Machine-learning estimates, not calculations

monoclinic ZrO2, molybdenum–oxygen complex (Mo_Zr–O_i) / ML-HSE06 / E_bind (energy cost of separating the pair) for Mo_Zr•• + O_i′′ → (Mo_Zr–O_i)×: 1.17 eV
tetragonal SnO in P4/nmm, interstitial iron diffusion, tetragonal, q = +3 / ML-predicted r²SCAN / migration barrier: 0.73 eV
monoclinic HfO2 in P21/c, Sc on Hf's site next to interstitial Fe / surrogate HSE06 / E_bind (energy cost of separating the pair) for Fermi energy at mid-gap: 0.49 eV
zinc-blende ZnTe, chlorine–nickel complex (Cl_Te–Ni_Zn) / ML-estimated HSE06 (remark: shallow levels aren't counted) / acceptor ionization energy (0/1−): 1.34 eV
4H-SiC, arsenic–chlorine complex (As_Si–Cl_Si) / ML-estimated HSE06 / E_bind (energy cost of separating the pair) for As_Si• + Cl_Si•• → (As_Si–Cl_Si)•••: -0.65 eV
sapphire (Al2O3), arsenic–iron complex (As_O–Fe_Al) / ML-predicted HSE06 / E_bind (energy cost of separating the pair) for neutral defects: 1.25 eV
zinc-blende GaAs, fluorine–scandium complex (F_As–Sc_Ga) / estimated HSE06 / E_bind (energy cost of separating the pair) for Fermi energy at the conduction band edge: 0.99 eV
beta-Ga2O3, silicon–chromium complex (Si_Ga–Cr_i) / ML-predicted HSE06 / E_bind (energy cost of separating the pair) for neutral defects: 0.04 eV
wurtzite ZnO, indium–titanium complex (In_Zn–Ti_Zn) / ML-HSE06 (remark: shallow levels aren't counted) / charge-state transition level (2+/1+) referenced to the VBM: 2.33 eV
cubic In2O3, pair made of an iodine-on-oxygen substitution and the vanadium interstitial / surrogate HSE06 / E_bind (energy cost of separating the pair) for I_O••• + vanadium_i••• → (I_O–vanadium_i)••••••: -1.94 eV
HfSiO4 in I41/amd, Be on Hf's site next to Zr on Si's site / ML-predicted HSE06 (remark: shallow levels aren't counted) / charge-state transition level (2+/1+) referenced to the VBM: 0.06 eV
cubic CdTe in F-43m, interstitial argon diffusion, zinc-blende, q = 0 / ML-predicted HSE06 / migration barrier: 0.86 eV
tetragonal InGaAs2 in P-4m2, interstitial molybdenum diffusion, ordered zinc-blende, q = +4 / ML-r²SCAN / migration barrier: 1.41 eV
hexagonal GaN, selenium–oxygen complex (Se_N–O_i) / ML-predicted HSE06 / E_bind (energy cost of separating the pair) for neutral defects: 0.69 eV
cubic Ge in Fd-3m, migration of the Si_Ge–Va_Ge pair, diamond-cubic, q = +1 / ML-r²SCAN / migration barrier: 1.26 eV
rutile GeO2, aluminum–beryllium complex (Al_Ge–Be_Ge) / estimated HSE06 (remark: shallow levels aren't counted) / acceptor ionization energy (0/1−): 0.69 eV
MgO in Fm-3m, Na on Mg's site next to interstitial F / estimated HSE06 / E_bind (energy cost of separating the pair) for neutral defects: 1.49 eV
hexagonal La2O3 in P-3m1, beryllium–hydrogen complex (Be_La–H_i) / surrogate HSE06 / E_bind (energy cost of separating the pair) for neutral defects: 4.84 eV
tetragonal SrTiO3, nickel–tin complex (Ni_Ti–Sn_Sr) / ML-predicted HSE06 / E_bind (energy cost of separating the pair) for Ni_Ti′′ + Sn_Sr× → (Ni_Ti–Sn_Sr)′′: 0.12 eV
cubic GaSb in F-43m, interstitial phosphorus diffusion, zinc-blende, q = +1 / ML-predicted r²SCAN / migration barrier: 0.53 eV
cubic Si in Fd-3m, interstitial niobium diffusion, diamond-cubic, q = +3 / ML-estimated HSE06 / migration barrier: 1.64 eV
HfZrO4 in Pc, Mn migration by the interstitial mechanism, ordered ferroelectric, charge +1 / surrogate r²SCAN / migration barrier: 2.09 eV
sinoite (Si2N2O), oxygen–vacancy complex (O_N–Va_O) / ML-HSE06 (remark: shallow levels aren't counted) / acceptor ionization energy (0/1−): 4.44 eV
zinc-blende GaP in F-43m, Fe on Ga's site next to S on P's site / surrogate HSE06 / E_bind (energy cost of separating the pair) for neutral defects: 2.18 eV